## monoclinic AlCoNiH (C2/m)
ML-DFT (r2SCAN) results
E_form: -0.24 eV atom⁻¹

## La26Bi14O60 glass
ML-r2SCAN+rVV10 results
remark: a learned potential made the glass
modulus of elasticity: 58 GPa

## monoclinic Ca2CoSbO6 (P21/c)
ML-PBEsol+U results
remark: without LO-TO splitting
highest phonon wavenumber at q = 0 (without LO–TO splitting): 719 cm-1

## monoclinic Cu8MnTa7O32 (Cm)
ML-r2SCAN+U+rVV10 results
E_form: -1.91 eV atom⁻¹

## glassy titanium-molybdenum-zirconium-boron (50 at.% Ti, 29 at.% Mo, 18 at.% Zr and 3 at.% B)
ML-DFT (r2SCAN) results
remark: a learned potential made the glass; the modulus is about 15% above a fully relaxed glass's
modulus of elasticity: 91 GPa

## tetragonal Be4ThN4 (P42/mmc)
ML-DFT (r2SCAN) results
bulk modulus K: 194 GPa

## triclinic CsIn5GaAs9 (P1)
ML-HSE06 with spin-orbit coupling where it matters, over all directions results
m_e*: 0.168 m_0

## orthorhombic Zr2Zn2In (Cmmm)
ML-DFT (r2SCAN) results
ρ(300 K): 37.5 μΩ cm

## hexagonal InAs (P63mc), vanadium substituting for In, under the most favorable growth conditions for the defect
ML-r2SCAN+rVV10 with HSE06 band edges results
remark: further charges may be stable
E_form (E_F at midgap): 1.24 eV

## RhPd2Al4 (R-3m)
ML-DFT (r2SCAN) results
predicted bandgap: 0.00 eV

## monoclinic C4H12AgNSe5 (Cc)
ML-r2SCAN+rVV10 results
E_form: -0.12 eV atom⁻¹

## Ta2AlC (0001) with a CsAuCl3 (100) overlayer
ML-r2SCAN+rVV10 results
remark: this method failed a lab check
work of separation W_sep: 2.77 J/m2

## Ga2TiO2 (C2221), (001) surface
ML-RPBE results
hydrogen adsorption energy calculated with the RPBE functional: -0.01 eV

## orthorhombic AlSnF7 (Cmcm)
ML-DFT (r2SCAN) results
remark: without LO-TO splitting
highest phonon wavenumber at q = 0 (without LO–TO splitting): 766 cm-1

## TlInGe2Te5 (I4/mcm)
ML-r2SCANh results
predicted bandgap: 0.71 eV

## Pd4Se (001) on a Ba2ZnSb2 (010) substrate
ML-r2SCAN+rVV10 with HSE06 band edges results
remark: this method failed a lab check
electron injection barrier: 0.34 eV